{"compound": "triclinic FeSeS3", "space_group": "P-1", "method": "ML-r2SCAN meta-GGA", "Weiss temperature [K]": -553}